# Predictions of a model fitted to DFT for possibly hypothetical materials (not calculations)

formula & space group & case & method & remark & result \\
\hline
Hf3Ta2 & #139 & (301) slab & ML-r²SCAN+rVV10 & - & surface energy σ 2.26 J/m² \\
amorphous La0.8Si0.2O1.6 on monolayer MoTe2 & - & - & ML-r²SCAN with hybrid band edges & a learned potential made the glass; this method failed a lab check & conduction band offset (barrier for electrons) 3.18 eV \\
Bi3As7S4Cl8 & #63 & - & ML-r2SCAN & - & optical dielectric constant calculated with r2SCAN 5.78 \\
La6Ir16Si7 & #225 & - & ML-r2SCAN & - & shear elastic modulus 85 GPa \\
Ti4NbC4 & #87 & - & ML-HSE06 & - & predicted band-gap energy 0.00 eV \\
Sc3Al2Si4Rh & #71 & - & ML-r2SCAN & - & formation enthalpy -0.72 eV atom⁻¹ \\
glassy Ta–Nb–Si (48 at.% Ta, 39 at.% Nb and 13 at.% Si) & - & - & ML-r2SCAN & a learned potential made the glass & density ρ 11.86 g/cm^3 \\
Al(001) on B-ended TiB2(0001) (aluminium diboride structure) & - & - & ML-r²SCAN+rVV10 & this method failed a lab check & ideal work of separation 3.62 J/m² \\
TaV2 on AlGaSb2(110) & - & - & ML-r²SCAN with HSE06 band edges & this method failed a lab check & n-type barrier height 0.37 eV \\
LaBe3C2Se2 & #156 & - & ML-r2SCAN & - & shear elastic modulus 48.8 GPa \\
CsCl-type HoHg(110)/orthorhombic GeSe(100) Schottky contact & - & - & ML-r²SCAN+rVV10 with HSE06 band edges & this method failed a lab check; 4f levels left out & n-type barrier height 0.38 eV \\
K0.5Ag0.5Ta0.75Nb0.25O3/Sr0.5Pb0.5HfO3 interface, pseudomorphic on SrSnO3(001) & - & - & an ML model of a dielectric-dependent hybrid+SOC & this method failed a lab check & CBO (Sr0.5Pb0.5HfO3 − K0.5Ag0.5Ta0.75Nb0.25O3) 1.54 eV \\
CeHo3S6 & #11 & - & ML-r2SCAN & - & electron band mass 0.79 m_0 \\
1:2 ordered perovskite Ba3MgNb2O9(0001)/half-Heusler NdPdBi(110) heterostructure & - & - & ML-r²SCAN+rVV10 with HSE06 band edges & 4f levels left out & VBO (Ba3MgNb2O9 − NdPdBi) -4.05 eV \\
KGa2SbO6 & #33 & - & ML-r2SCAN & - & formation enthalpy -1.93 eV atom⁻¹ \\
tetragonal MnPd(110)/trigonal CuScS2(11-20) Schottky contact & - & - & ML-r²SCAN+rVV10 with HSE06 band edges & this method failed a lab check & n-type barrier height 0.67 eV \\
Ho2InCu5Ni4 & #186 & - & ML-r2SCAN & - & plasma frequency 3.24 eV \\
nickel & - & hafnium dissolved at low concentration & ML-r2SCAN & - & solution energy relative to the elemental solute -1.00 eV \\
NdGeTePt6 & P321 & - & ML-r2SCAN & 4f levels left out & predicted band-gap energy 0.00 eV \\
Na2MnAs2 & #63 & - & ML-r²SCAN+rVV10 & without LO-TO splitting & ω_max(Γ) 287 cm^-1 \\
AlSb/InP interface, pseudomorphic on InAs(001) & - & - & ML-HSE06+SOC & this method failed a lab check & CBO (InP − AlSb) -0.93 eV \\
SrCu4Sb2 & #136 & neutral copper vacancy, under copper-rich conditions & ML-r2SCAN & - & E_form 0.07 eV \\
Al3Zn2Ga4Ni3 & #160 & - & ML-r2SCAN & - & plasma frequency 6.08 eV \\
Cs2GeCl5F & I4mm & - & ML-r²SCAN+rVV10 & - & predicted band-gap energy 2.81 eV \\